Within ML-r2SCAN with hybrid band edges, 4H-SiC covered by amorphous Ti₀.₆Zr₀.₄O₂ (remark: a learned potential made the glass; this method failed a lab check) is found to have a conduction band offset (insulator relative to the semiconductor) of -0.26 eV.

amorphous Ta0.8Y0.2O2.3 on GaN was studied in ML-r2SCAN with hybrid band edges (remark: a learned potential made the glass; this method failed a lab check), where its conduction band offset (insulator relative to the semiconductor) equals 1.41 eV.

amorphous Ga0.7Er0.3O1.5 on 4H-SiC was studied in ML-r2SCAN with hybrid band edges (remark: a learned potential made the glass; this method failed a lab check; 4f levels left out), where its conduction band offset (insulator relative to the semiconductor) equals -0.55 eV.

Within ML-r2SCAN with hybrid band edges, GaAs covered by amorphous PYO₄ (remark: a learned potential made the glass; this method failed a lab check) is found to have a conduction band offset (insulator relative to the semiconductor) of 3.30 eV.

Ge covered by amorphous Ti₀.₉Zr₀.₁O₂ was studied in ML-r2SCAN with hybrid band edges (remark: a learned potential made the glass; this method failed a lab check), where its conduction band offset (insulator relative to the semiconductor) equals 1.13 eV.

GaSb covered by amorphous Ca₂S₃ was studied in ML-r2SCAN with hybrid band edges (remark: a learned potential made the glass; this method failed a lab check), where its conduction band offset (insulator relative to the semiconductor) equals 1.64 eV.

MoS₂ monolayer covered by amorphous La₀.₈Co₀.₂O₁.₅ was studied in ML-r2SCAN with hybrid band edges (remark: a learned potential made the glass; this method failed a lab check), where its conduction band offset (insulator relative to the semiconductor) equals 3.30 eV.

amorphous Si0.9Al0.1O1.19N0.51 on Ge was studied in ML-r2SCAN with hybrid band edges (remark: a learned potential made the glass; this method failed a lab check), where its conduction band offset (insulator relative to the semiconductor) equals 3.78 eV.